LiAgGa₂S₄ (space group I-4) / ML-DFT (r2SCAN) / electron band mass 0.273 m_e